ML-r2SCAN predicts that the ZnTe (001)/Rh interface has a specific interfacial energy of 0.86 J m-2.
ML-r2SCAN+rVV10 with HSE06 band edges predicts that ZnS (110) [F-43m] deposited on InS (0001) [P63/mmc] has a valence band offset ΔE_v (positive if lower in InS) of -0.47 eV.
ML-HSE06 predicts that the scandium molybdenum cobalt telluride ScMo2Co3Te3 (Imm2, no. 44) has an estimated band gap of 0.89 eV.
ML-r2SCAN+rVV10 gives the CaCl2 (100) [Pnnm]/ZnO (0001)B [P63mc] interface, lattice match 2 (remark: this method failed a lab check) a separation work of 1.14 J m-2.
ML-r2SCAN with HSE06 band edges gives TaMoN on AlN(0001) (remark: this method failed a lab check) an electron injection barrier of 2.77 eV.
ML-HSE06 + SOC gives GaAs/In0.5Al0.3125Ga0.1875P on AlP0.8125Sb0.1875(001) (remark: this method failed a lab check) a conduction band offset ΔE_c (positive if lower in GaAs) of 0.14 eV.
ML-r2SCAN gives a neutral missing Ag atom (v_Ag) in Ag3Bi5Mg2Na2Ni2S14 (P21, no. 4) (Ag-rich) an E_form of 0.87 eV.
ML-r2SCAN+rVV10 gives amorphous SiTeSe (atomic ratio Si:Te:Se = 14:75:11) (remark: a learned potential made the glass) an energy of formation of 0.02 eV atom⁻¹.
ML-r2SCAN gives the (10-10) surface plane of mercury tantalum sulfide HgTaS2 (P63/mmc, no. 194) an E_vac − E_F of 4.73 eV.
ML-r2SCAN gives a neutral missing Ca atom (v_Ca) in calcium manganese cadmium arsenide Ca2MnCd3As4 (Pm, no. 6) (Ca-rich) an E_form of 3.79 eV.
ML-r2SCAN predicts that AsO3Zr8 (11-1) (C2/m, no. 12) has a surface energy per unit area of 1.69 J m-2.
ML-r2SCAN gives a dilute In dopant in Zr (P63/mmc, no. 194) a solution energy E_sol (elemental solute reference) of -0.91 eV.
ML-r2SCAN+rVV10 gives As6In6S21Sc2 (Cm, no. 8) an effective mass of a hole (m*_h) of 1.74 m₀.
ML-r2SCAN+U gives B3Fe4HoO12 (Im-3, no. 204) an electron band mass of 25.1 m₀.
ML-HSE06 + SOC predicts that Hg0.0625Cd0.9375S/InP on InP(001) (remark: this method failed a lab check) has a conduction band offset ΔE_c (positive if lower in Hg0.0625Cd0.9375S) of 0.26 eV.
ML-r2SCAN predicts that As2Ga3InO14Sr3 (P321, no. 150) has a static dielectric constant κ of 12.5.
ML-r2SCAN predicts that amorphous Fe64B22Hf14 (remark: a learned potential made the glass) has an energy of formation of -0.05 eV atom⁻¹.
ML-r2SCAN+rVV10 predicts that the strontium cadmium selenide SrCd15Se16 (Im-3m, no. 229) has a shear elastic modulus of 31.1 GPa.
ML-HSE06 predicts that the rubidium sodium indium antimonide Rb2NaInSb2 (Cmce, no. 64) has an estimated band gap of 1.19 eV.
ML-r2SCAN+rVV10 predicts that C2Er2Te (C2/m, no. 12) has an E_f of -0.92 eV atom⁻¹.
ML-r2SCAN gives the (100) surface plane of calcium manganese rhenium oxide Ca2MnReO6 (Cmcm, no. 63) an E_vac − E_F of 3.31 eV.
ML-r2SCAN predicts that amorphous SiO2/HfO2 with an oxide layer of 75% Ho and 25% Nb (remark: a learned potential made the glass; this method failed a lab check; the HfO2 is largely crystalline) has a ΔV_T of -0.228 V.
ML-r2SCAN+rVV10 gives AlFS (11-20) (P3c1, no. 158) a surface energy per unit area of 0.81 J m-2.
ML-r2SCAN predicts that Au4GeLa10Mn (I4/mcm, no. 140) has a shear elastic modulus of 13.8 GPa.
an ML model of a dielectric-dependent hybrid + SOC predicts that the junction between Pb0.5Ba0.5ZrO3 and BaSnO3 on a (001) SrHfO3 substrate (remark: this method failed a lab check) has a conduction band offset ΔE_c (positive if lower in Ba0.5Pb0.5ZrO3) of -2.10 eV.
ML-r2SCAN+rVV10 gives As3Au3In5Se17Sr3 (F-43m, no. 216) an estimated band gap of 0.00 eV.
ML-r2SCAN with HSE06's shift gives amorphous YTeSe (atomic ratio Y:Te:Se = 36:12:52) (remark: a learned potential made the glass; this method failed a lab check) an estimated Tauc gap of 2.05 eV.
ML-r2SCAN+rVV10 gives amorphous Nb62Sc38 oxide (remark: a learned potential made the glass) an energy of formation of -3.18 eV atom⁻¹.
ML-r2SCAN gives intermetallic Cu6In (100) (C2/c, no. 15) a surface energy per unit area of 1.29 J m-2.
ML-r2SCAN+rVV10 gives Cmce KO(110) on Fm-3m Pt(111), fit 3 (remark: this method failed a lab check) a separation work of 1.28 J m-2.
ML-r2SCAN gives Ge2PY (Pmmn, no. 59) a compression modulus of 82 GPa.
ML-HSE06 + SOC gives AlAs0.625P0.375/In0.25Ga0.75As0.5Sb0.5 on GaSb(001) (remark: this method failed a lab check) a valence band offset ΔE_v (positive if lower in In0.25Ga0.75As0.5Sb0.5) of -0.68 eV.